Properties predicted by machine learning for known or invented materials (not calculations)

ML-r2SCAN+rVV10 gives the Cd (10-10)/1L BiOBr junction an unrelaxed W<sub>sep</sub> of 0.28 J m-2.
ML-r2SCAN+rVV10 predicts that the NbC (100)/1L Sb<sub>2</sub>Te<sub>3</sub> junction has an unrelaxed W<sub>sep</sub> of 0.68 J m-2.
ML-r2SCAN+rVV10 predicts that the VN (100)/1L GaS junction has an unrelaxed W<sub>sep</sub> of 0.49 J m-2.
ML-r2SCAN+rVV10 gives the As (0001)/1L h-BN junction an unrelaxed W<sub>sep</sub> of 0.24 J m-2.
ML-r2SCAN+rVV10 gives monolayer GaSe on PtTe an unrelaxed W<sub>sep</sub> of 0.28 J m-2.
ML-r2SCAN+rVV10 predicts that monolayer MoSe2 on VTe2 has an unrelaxed W<sub>sep</sub> of 0.30 J m-2.
ML-r2SCAN+rVV10 predicts that the Sn (100)/1L BiOI junction has an unrelaxed W<sub>sep</sub> of 0.30 J m-2.
ML-r2SCAN+rVV10 gives monolayer PtS2 on Al(100) an unrelaxed W<sub>sep</sub> of 0.82 J m-2.
ML-r2SCAN+rVV10 gives the IrO<sub>2</sub> (110)/1L h-BN junction an unrelaxed W<sub>sep</sub> of 0.70 J m-2.
ML-r2SCAN+rVV10 predicts that the CoSi<sub>2</sub> (110)/1L WSSe (Se side down) junction has an unrelaxed W<sub>sep</sub> of 0.45 J m-2.
ML-r2SCAN+rVV10 predicts that monolayer SnS on WSi2(110) has an unrelaxed W<sub>sep</sub> of 1.51 J m-2.
ML-r2SCAN+rVV10 predicts that the Td-MoTe<sub>2</sub>/1L PtTe<sub>2</sub> junction has an unrelaxed W<sub>sep</sub> of 0.28 J m-2.
ML-r2SCAN+rVV10 gives the Zr (10-10)/1L SnSe<sub>2</sub> junction an unrelaxed W<sub>sep</sub> of 7.45 J m-2.
ML-r2SCAN+rVV10 gives the TiN (100)/1L SnSe junction an unrelaxed W<sub>sep</sub> of 0.79 J m-2.
ML-r2SCAN+rVV10 predicts that the IrTe<sub>2</sub>/1L MoSi<sub>2</sub>N<sub>4</sub> junction has an unrelaxed W<sub>sep</sub> of 0.29 J m-2.
ML-r2SCAN+rVV10 gives monolayer ZrSe2 on NbS2 an unrelaxed W<sub>sep</sub> of 0.27 J m-2.